{"formula": "BiHgSe2I", "sg": "C2/m", "xc": "ML-r2SCAN+rVV10 and r2SCAN", "polaron effective mass m_p* (holes) [m_e]": 1.2}
{"formula": "Ag3MnSe4", "sg": "P-43m", "xc": "ML-r2SCAN meta-GGA", "polaron effective mass m_p* (holes) [m_e]": 0.9}
{"formula": "CuWO4", "sg": "I41/a", "xc": "ML-r2SCAN meta-GGA", "polaron effective mass m_p* (holes) [m_e]": 6}
{"formula": "tetragonal InHg2AgTe4", "sg": "No. 121", "xc": "ML-r2SCAN+rVV10 and r2SCAN", "polaron effective mass m_p* (holes) [m_e]": 0.32}